Surrogate-model predictions

compound & method & work of separation [J/m²] \\
\hline
film of TaB$_2$ (10-12) on NbRh$_3$ (100) & ML-predicted r²SCAN+rVV10 & 4.74 \\